Predictions of a model fitted to DFT for known or invented materials (not calculations).

NiRh5Al6 [No. 71] by ML-r²SCAN -> B 204 GPa
Pu2Sn3GeSe4S8 [No. 44] by ML-r2SCAN+rVV10 -> B 36 GPa
Nb3Mo3AlY [No. 146] by ML-r²SCAN -> B 165 GPa
C4H8AgO6 [No. 2] by ML-r2SCAN+rVV10 -> B 20 GPa